{"compound": "In₂TeS₂", "space_group": "Cc", "system": "sulfur monovacancy", "method": "ML-r2SCAN+rVV10 with HSE06 band edges", "remark": "further charges may be stable", "acceptor level (-1/0) above Ev [eV]": 1.79}
{"compound": "KCuO", "space_group": "I4/mmm", "system": "Cu on K's site", "method": "ML-r2SCAN with HSE06 band edges", "remark": "further charges may be stable", "acceptor level (-1/0) above Ev [eV]": 2.61}
{"compound": "Zn₂AlO₂N", "space_group": "Cmc2₁", "system": "manganese incorporated on the aluminum sublattice", "method": "ML-HSE06 hybrid DFT", "remark": "further charges may be stable", "acceptor level (-1/0) above Ev [eV]": 2.46}
{"compound": "Zn₂Sn₂SbP₃", "space_group": "C2", "system": "antimony monovacancy", "method": "ML-r2SCAN with HSE06 band edges", "remark": "further charges may be stable", "acceptor level (-1/0) above Ev [eV]": 0.53}
{"compound": "Cu2WO4", "space_group": "P-1", "system": "interstitial H", "method": "ML-DD-RSH-CAM", "remark": "further charges may be stable", "acceptor level (-1/0) above Ev [eV]": 2.85}
{"compound": "Mg₃GeO₅", "space_group": "P2₁", "system": "oxygen monovacancy", "method": "ML-r2SCAN with HSE06 band edges", "remark": "further charges may be stable", "acceptor level (-1/0) above Ev [eV]": 5.01}
{"compound": "InAsS3", "space_group": "Cm", "system": "In vacancy", "method": "ML-r2SCAN with HSE06 band edges", "remark": "further charges may be stable", "acceptor level (-1/0) above Ev [eV]": 0.54}
{"compound": "yttrium(III) fluoride", "space_group": "Pnma", "system": "oxygen incorporated on the fluorine sublattice", "method": "ML-r2SCAN with HSE06 band edges", "remark": "further charges may be stable", "acceptor level (-1/0) above Ev [eV]": 4.31}
{"compound": "NaSbSe3", "space_group": "C2/m", "system": "Se on Sb's site", "method": "ML-r2SCAN+rVV10 with HSE06 band edges", "remark": "further charges may be stable", "acceptor level (-1/0) above Ev [eV]": 0.63}
{"compound": "orthorhombic dicalcium germanide", "system": "lithium incorporated on the calcium sublattice", "method": "ML-HSE06 hybrid DFT", "remark": "further charges may be stable", "acceptor level (-1/0) above Ev [eV]": 0.00}
{"compound": "platinum diarsenide", "space_group": "Pa3̄", "system": "platinum monovacancy", "method": "ML-r2SCAN with HSE06 band edges", "remark": "further charges may be stable", "acceptor level (-1/0) above Ev [eV]": 0.23}
{"compound": "VTi₃O₈", "space_group": "P1", "system": "aluminum incorporated on the titanium sublattice", "method": "ML-r2SCAN with HSE06 band edges", "remark": "further charges may be stable", "acceptor level (-1/0) above Ev [eV]": 0.86}
{"compound": "Bi₂In₄S₉", "space_group": "P3̄c1", "system": "magnesium incorporated on the indium sublattice", "method": "ML-r2SCAN with HSE06 band edges", "remark": "further charges may be stable", "acceptor level (-1/0) above Ev [eV]": 0.05}
{"compound": "Sb₃P₆IrOs₃", "space_group": "Im3̄", "system": "carbon incorporated on the antimony sublattice", "method": "ML-r2SCAN with HSE06 band edges", "remark": "further charges may be stable", "acceptor level (-1/0) above Ev [eV]": 0.08}
{"compound": "PtGa₂GeS₄", "space_group": "P1", "system": "gallium monovacancy", "method": "ML-r2SCAN+rVV10 with HSE06 band edges", "remark": "further charges may be stable", "acceptor level (-1/0) above Ev [eV]": 0.43}
{"compound": "ZnGa₄As₄S", "space_group": "R3m", "system": "tin incorporated on the arsenic sublattice", "method": "ML-HSE06 hybrid DFT", "remark": "further charges may be stable", "acceptor level (-1/0) above Ev [eV]": 0.24}